Approximate values: calculated results with some random noise added.

Approximate HSE06 hybrid DFT | a Ca–Cd defect pair (Ca_Ga–Cd_Ga) in wurtzite GaN (P63mc) | (+/0) thermodynamic transition level above the valence band edge | about 0.53 eV
Q: What is the approximate HSE06 hybrid DFT association energy (neutral pair from neutral constituents, positive = bound) for Be on Si's site next to Ti on Si's site in 4H-SiC (P63mc)? A: about 0.5 eV.
Approximate dielectric-dependent hybrid + SOC conduction-band edge of PbHf0.75Sn0.25O3 above that of BaTiO3 for BaTiO3/PbHf0.75Sn0.25O3 on BiScO3(001) (remark: this method failed a lab check: barrier for electrons): 0.5 eV.
The association energy (neutral pair from neutral constituents, positive = bound) that approximate HSE06 hybrid DFT assigns to a Sn–H defect pair (Sn_Hf–H_i) in baddeleyite-type HfO2 is about 0.64 eV.
Next is migration of the Ti interstitial in hexagonal La2O3 (q=+2, unpaired electrons: 2) (remark: The lowest form's or the saddle's largest moves, in the smaller cell and then in HSE06, add up to over 0.8 Å, so HSE06's value is less sure), where approximate r2SCAN meta-GGA puts the 2D migration barrier in the (0 0 1) plane at 2.0 eV.
The approximate HSE06 hybrid DFT metastable (3+/2+) thermodynamic transition level below the conduction band edge for a F–N defect pair (F_O–N_O) in cubic Y2O3 (Ia-3) is about 3.78 eV.
Method: approximate HSE06 hybrid DFT; property: energy for Ga-site substitution in the GaAs interior with respect to the main interfacial site; structure: the In-for-Al or In-for-Ga substitution at the heterointerface of Al0.5Ga0.5As on (001)-oriented GaAs (1.56×10¹⁴ per cm²); value: about 0.1 eV.
We consider an Al–N defect pair (Al_Si–N_O) in quartz (SiO2) (P3221), for which the approximate HSE06 hybrid DFT association energy ((Al_Si–N_O)′ from Al_Si′ + N_O^{×}, positive = bound) is 0.31 eV.
Next is the Sn-for-Al or Sn-for-Ga substitution at the heterointerface of Al0.25Ga0.75N on (0001)-oriented GaN (2.85×10¹⁴ per cm²), where approximate r2SCAN meta-GGA puts the interfacial segregation energy relative to bulk GaN at 0.01 eV.
Here the dopant segregation energy referenced to the bulk for substitutional B on Si site 3 (2 Ti and 4 Si neighbors) in the film of the amorphous Ti0.33Si0.67/Si contact (sample 3) is given by approximate HSE06 + SOC as about -0.63 eV.
For vanadium migration by the interstitial mechanism in Ga2O3 (C2/m, β-phase, charge +3, unpaired electrons: 2) (remark: In r2SCAN a form with the displaced host atom further from the guest, or the host further rearranged, lies up to 0.2 eV below the lowest compact form), the upper bound to the energy barrier for migration in three dimensions at the approximate r2SCAN meta-GGA level of theory is about 1.58 eV.
Within the approximate HSE06 hybrid DFT approximation, the association energy (neutral pair from neutral constituents, positive = bound) for Cl on Te's site next to a vacancy of Te in zinc-blende CdTe (F-43m) (remark: the host may rearrange around Cl_Te–v_Te(+1)) takes the value about 0.3 eV.
For the association energy (neutral pair from neutral constituents, positive = bound) of B on Ga's site next to interstitial Li in wurtzite GaN (P63mc), approximate HSE06 hybrid DFT yields 0.77 eV.
The value we adopt for the approximate HSE06 hybrid DFT (+/0) thermodynamic transition level below the conduction band edge of a Ge–Cl defect pair (Ge_Si–Cl_i) in diamond cubic Si (Fd-3m) is about 0.0 eV.
Question: For the Hg impurity in W at T = 750 K, what is the E_seg at the most stable site in approximate r2SCAN meta-GGA? Answer: -2.28 eV.
Density functional theory with approximate HSE06 hybrid DFT puts the E(solute in Ge) − E(solute in Si0.25Ge0.75) for the Ge/Si0.25Ge0.75(001) heterojunction with an interfacial Ge or Si atom replaced by C (1.59×10¹⁴ per cm²) (remark: the alloy is an ordered stand-in) at 0.12 eV.
For the Cu interstitial at the interface between Ge and the Si(110) substrate (1.59×10¹⁴ per cm²) (remark: another sort of site lies lower), the E_seg (from bulk Si) expected from approximate HSE06 hybrid DFT is 0.04 eV.
Approximate HSE06 hybrid DFT predicts the metastable (0/−) thermodynamic transition level below the conduction band edge for C on N's site next to C on N's site in β-Si3N4 (P63/m) to be about 1.92 eV.
